| crystal | functional | n-type SBH [eV] |
|---|---|---|
| In(101) on an A-type sesquioxide-type La2O3(0001) substrate | ML-r²SCAN+rVV10 with HSE06 band edges | 1.86 |
| Ni(001) on BaO(001) (rock salt structure) | ML-r²SCAN+rVV10 with HSE06 band edges | 1.14 |
| Cd(0001) on Ca-ended CaZrO3(010) (orthorhombic perovskite structure) | ML-r²SCAN+rVV10 with HSE06 band edges | 2.12 |
| In(101) on a litharge-type SnO(001) substrate | ML-r²SCAN+rVV10 with HSE06 band edges | -0.36 |
| Pb(111) on a rhombohedral oxyfluoride-type YOF(0001) substrate | ML-r²SCAN+rVV10 with HSE06 band edges | 2.81 |
| Zn(0001) on a Pb-terminated tetragonal perovskite-type PbTiO3(100) substrate | ML-r²SCAN+rVV10 with HSE06 band edges | 1.26 |
| In(101) on a molybdite-type MoO3(100) substrate | ML-r²SCAN+rVV10 with HSE06 band edges | 0.37 |
| Ba(110) on a Ca-terminated orthorhombic perovskite-type CaTiO3(010) substrate | ML-r²SCAN+rVV10 with HSE06 band edges | 0.20 |
| Pt(111) on a delafossite-type CuAlO2(01−12) substrate | ML-r²SCAN+rVV10 with HSE06 band edges | 2.21 |
| Nb(110) on a thortveitite-type Sc2Si2O7(110) substrate | ML-r²SCAN+rVV10 with HSE06 band edges | 1.55 |
| CuAu(101) on a wurtzite-type BeO(11−20) substrate | ML-r²SCAN+rVV10 with HSE06 band edges | 5.47 |
| Sn(100) on Sr-ended SrHfO3(010) (orthorhombic perovskite structure) | ML-r²SCAN+rVV10 with HSE06 band edges | 2.17 |
| Pb(111) on a Zr-terminated orthorhombic perovskite-type SrZrO3(101) substrate | ML-r²SCAN+rVV10 with HSE06 band edges | 1.97 |
| Ir(111) on a bixbyite-type Y2O3(110) substrate | ML-r²SCAN+rVV10 with HSE06 band edges | 2.86 |
| TiAl(101) on a BaO-terminated cubic perovskite-type BaSnO3(001) substrate | ML-r²SCAN+rVV10 with HSE06 band edges | -0.71 |
| NiAl(110) on a thortveitite-type Sc2Si2O7(111) substrate | ML-r²SCAN+rVV10 with HSE06 band edges | 2.01 |
| Ir(001) on Y2Si2O7(110) (thortveitite structure) | ML-r²SCAN+rVV10 with HSE06 band edges | 2.89 |
| Mo(110) on LaInO3(010) (orthorhombic perovskite structure) | ML-r²SCAN+rVV10 with HSE06 band edges | 1.09 |
| AgMg(110) on a fluorite-type CdF2(111) substrate | ML-r²SCAN+rVV10 with HSE06 band edges | 0.09 |
| Be(0001) on a pseudobrookite-type Ta3N5(011) substrate | ML-r²SCAN+rVV10 with HSE06 band edges | 0.20 |
| Fe(110) on Zr-ended SrZrO3(010) (orthorhombic perovskite structure) | ML-r²SCAN+rVV10 with HSE06 band edges | 1.78 |
| Pd(001) on an orthorhombic perovskite-type NaTaO3(010) substrate | ML-r²SCAN+rVV10 with HSE06 band edges | 0.94 |
| Pd(001) on a rutile-type MgF2(110) substrate | ML-r²SCAN+rVV10 with HSE06 band edges | 3.41 |
| Ta(110) on Zr-ended CaZrO3(010) (orthorhombic perovskite structure) | ML-r²SCAN+rVV10 with HSE06 band edges | 1.68 |
| CuZn(110) on Ca-ended CaZrO3(010) (orthorhombic perovskite structure) | ML-r²SCAN+rVV10 with HSE06 band edges | 2.11 |
| Pd(111) on HfSiO4(101) (zircon structure) | ML-r²SCAN+rVV10 with HSE06 band edges | 4.53 |
| Pb(111) on a rock salt-type KCl(110) substrate | ML-r²SCAN+rVV10 with HSE06 band edges | 2.77 |
| Cu(001) on a Ca-terminated orthorhombic perovskite-type CaTiO3(010) substrate | ML-r²SCAN+rVV10 with HSE06 band edges | 0.96 |
| Li(110) on GaN(11−20) (wurtzite structure) | ML-r²SCAN+rVV10 with HSE06 band edges | 1.06 |
| TiAl(101) on a C(110) (diamond type) substrate | ML-r²SCAN+rVV10 with HSE06 band edges | 4.19 |
| TiAl(101) on an orthorhombic perovskite-type LaScO3(001) substrate | ML-r²SCAN+rVV10 with HSE06 band edges | 1.49 |
| Cu3Au(111) on Y2Si2O7(111) (thortveitite structure) | ML-r²SCAN+rVV10 with HSE06 band edges | 2.72 |